Task: estimate the ML-r2SCAN+U+rVV10 result for Ba4MgScRuMoO12 in Pmmn.
Answer: formation energy per atom -2.87 eV/atom

Task: estimate the ML-DFT (r2SCAN) result for ordered Y2Al0.5Ga0.5Zn in P4/mmm.
Answer: formation energy per atom -0.49 eV/atom

Q: What does ML-DFT (r2SCAN) give for MgB2C2 in Ibam?
A: The formation energy per atom is -0.10 eV/atom.

Q: What does ML-DFT (r2SCAN) give for SrPbS2 in R-3m?
A: The formation energy per atom is -1.55 eV/atom.